Li16PdGe7Cl46 (I4/mmm) by ML-r2SCAN+rVV10 → modulus of rigidity 11 GPa
orthorhombic Ca2Sb2O7 (Ima2) by ML-r2SCAN → ε_s 15